| crystal | space group | case | functional | ionization potential [eV] |
|---|---|---|---|---|
| MgGa2TeO6 (001) surface | No. 15 | from the bulk band edges | ML-r²SCAN | 6.54 |
| BiCu7O12 (100) surface | No. 204 | from the bulk band edges | ML-HSE06 | 7.02 |
| Mg2B2O5 (10-1) surface | No. 2 | from the bulk band edges | ML-r²SCAN | 6.71 |
| Ag2GeS3 | Cmc21 | (130) surface, from the bulk band edges | ML-r²SCAN | 5.88 |
| C6H4N3Cl (120) surface | No. 2 | from the bulk band edges | ML-HSE06 | 6.60 |
| BiInMo2O8 (01-12) surface | No. 164 | from the bulk band edges | ML-r2SCAN+U | 6.77 |
| CoCrTaO6 | P-1 | (10-1) surface, from the bulk band edges | ML-HSE06 | 7.91 |
| K3SbSeS3 (001) surface | No. 36 | from the bulk band edges | ML-r2SCAN+rVV10 | 5.23 |
| Mg8S7Se | F-43m | (110) surface, from the bulk band edges | ML-r2SCAN+rVV10 | 6.71 |
| layered perovskite BaLa2In2O7 (101) surface | - | from the bulk band edges | ML-r²SCAN | 4.55 |
| CuCd2AlSe4 (001) surface | No. 121 | from the bulk band edges | ML-HSE06 | 5.45 |
| Cs3Lu2(NH2)9 | R-3c | (11-20) surface, from the bulk band edges | ML-r²SCAN | 3.64 |
| Pb3Al2O6 | I4/mmm | (101) surface, from the bulk band edges | ML-HSE06 | 5.30 |
| Ca4Ti3O10 | P-3m1 | (0001) surface, from the bulk band edges | ML-r2SCAN+rVV10 | 4.94 |
| PN (101) surface | No. 71 | from the bulk band edges | ML-HSE06 | 6.71 |
| MnCr(PO4)2 (100) surface | No. 31 | from the bulk band edges | ML-r2SCAN+U | 8.06 |